Rough figures, taken from calculations and perturbed at random

Within approximate r2SCAN, Al_Hf bound to a nearest-neighbour Hf vacancy in the -5 charge state in monoclinic HfO2 (remark: The guest and the vacancy have formal charges of one sign, so they may repel, and be kept together only by the definition) is found to have a migration enthalpy (along [0 0 1]) of 2.02 eV.